Estimates, from a fitted model

For each compound: ML-estimated forbidden gap [eV]; ML-estimated formation enthalpy [eV/atom]; ML-estimated Youngs modulus [GPa]
barium bismuth oxide (Ba₄Bi₆O₁₃): 2.7 -1.93 57
strontium terbium molybdenum oxide (Sr₃TbMo₂O₆): 0.9 -2.73 164
EuNdCu₀.₉₂Ag₀.₀₈Se₃: 1.7 -1.75 67
lithium potassium phosphide (Li₀.₄₅K₂.₅₅P): 1.3 -0.47 21.2
Ni₃Cl₂O₂ (#62): 3.1 -1.15 82
bismuth indium selenide (Bi₁.₈₂In₀.₁₈Se₃): 0.62 -0.33 45.6
InN₀.₉As₀.₁: 0.69 -0.09 134
magnesium copper lanthanum oxide (MgCu₂LaO₄): 1.6 -2.19 148
NbHWO₆: 3.3 -2.24 125
strontium magnesium phosphide (SrMg₂P₂): 2.1 -1.13 101
HoGa₃S₆: 2.8 -1.30 69
aluminum copper telluride (Al₄Cu₂Te₇): 2.1 -0.52 57
Cs₂SeI₆ (#14): 1.3 -0.77 14.3
gadolinium indium silver selenide (Gd₂InAgSe₅): 1.6 -1.35 60
indium nickel oxide (In₂Ni₂O₅): 2.4 -1.61 182
Cu₄Mn₂Eu₂Ge₄Se₁₃: 1.7 -0.72 52
gadolinium praseodymium lanthanum oxide (GdPr₀.₉La₀.₁O₃): 5.2 -3.75 166
Cs₃Bi₂Cl₈.₈I₀.₂: 3.0 -1.62 18.9
Mg2GaAgTe4: 1.9 -0.66 39.7
Ce0.8Nd0.2N: 0.9 -1.74 179
K₁.₉₄Ag₀.₀₆Nd₂Ti₃O₁₀: 3.3 -3.29 172
tin titanium selenide (Sn₀.₀₄Ti₀.₉₆Se₂): 0.06 -1.19 55
cadmium beryllium nitride (Cd₀.₉Be₂.₁N₂): 2.7 -0.72 233
potassium thallium iodide (K₀.₂₅Tl₀.₇₅I): 2.8 -0.87 17.6
Ba₀.₇₅Sr₀.₂₅ZrGe₃O₉: 5.1 -2.59 113
Mg₀.₉₅Ca₀.₀₅CN₂ (#166): 5.1 -0.70 79
sodium lanthanum selenide (NaLaSe₃): 1.8 -1.56 41.5
lanthanum silver selenide (La₅AgSe₈): 1.9 -2.03 79
K₃H₂S₁.₈Mo₀.₂NO₇: 3.9 -1.60 27.2
calcium silver gold arsenide (CaAg₀.₉₉Au₀.₀₁As): 0.47 -0.81 96
Cs₂GeSe₃ (#12): 2.3 -1.07 16.3
HoFe0.54Mn0.46O3: 1.4 -2.94 193